Estimates from a network trained on simulations for materials that may not exist.

crystal; symmetry; case; theory; frequency below which heat is carried (50%) [cm-1]
Nb4Tl2O11; C2/c; 300 K; ML-DFT-r2SCAN; 104
Tb4As2S3; Cmcm; 300 K; ML-DFT-r2SCAN; 53.5
ScSeO4F; C2/c; 300 K; ML-r²SCAN+U; 67.9
SrP2S4; Cc; 300 K; ML-DFT-r2SCAN; 31.2
Na2AgP; Cmcm; at 300 K; ML-r²SCAN+rVV10; 48.0
CeCaRb2Se4; P2/m; 300 K; ML-DFT-r2SCAN; 45.1
PbGeP2O8; C2/c; 300 K; ML-DFT-r2SCAN; 123
Gd5Sc3O12; Ia-3d; 300 K; ML-DFT-r2SCAN; 40.2
Ga2Mn5ScTe4Se5; P-1; 300 K; ML-r²SCAN+rVV10; 28.8
ZnK2SbP5; C2; 300 K; ML-r²SCAN+rVV10; 37.7
MgCl2; Pnnm; 300 K; ML-r²SCAN+rVV10; 85.2
SnPb2O2F2; C2/m; 300 K; ML-r²SCAN+rVV10; 33.4
Bi2OSe2; P4/nmm; 300 K; ML-r²SCAN+rVV10; 50.1
ThMg2H8; Immm; 300 K; ML-DFT-r2SCAN; 66.4
ordered Zn0.5Hg0.5Cr2S4; F-43m; 300 K; ML-DFT-r2SCAN; 54.6
Cu3Li3Se2S4; P-1; 300 K; ML-r²SCAN+rVV10; 38.7